Estimates, from a fitted model

Columns: ML-estimated bulk modulus K [gigapascals]; ML-estimated rigidity modulus [GPa]; ML-estimated ΔH_f [eV/atom]; ML-estimated thermal conductivity [W/m·K]
Fe2W3S8 = 76 44.2 -0.71 7.3
Mg0.2Mn0.8Al2O4 = 200 88 -3.17 7.1
BaGd2Al2O7 = 160 94 -3.62 2.70
Yb3Ni2 (No. 148) = 46 17.4 -0.30 4.50
Cd2.9In0.1As2 = 56 19.7 -0.12 1.34
PrBe13 = 110 117 -0.15 43.2
Ca4Y4As2S7 = 59 40.2 -2.19 2.69
HRh = 220 71 0.03 43.2
Mg2GeS4 = 56 29.9 -1.19 2.12
Cs2W(BO3)2 (No. 166) = 49 25.1 -2.40 2.83
IrO3 = 130 95 -0.60 28.8
MnBrO = 30 16.8 -1.49 3.08
CsLa2FeF10 = 46 22.2 -3.69 1.38
GdRu2As2 = 100 62 -0.79 11.3
CuH2Pd3O8 = 80 36.7 -0.67 3.81
Be4Ge2Sb2O11 = 72 46.4 -2.25 3.83